Compound & Space group & Method & G-modulus [GPa] \\
\hline
AgSb4Te7 & P-3m1, trigonal & ML-r2SCAN+rVV10 & 16.4 \\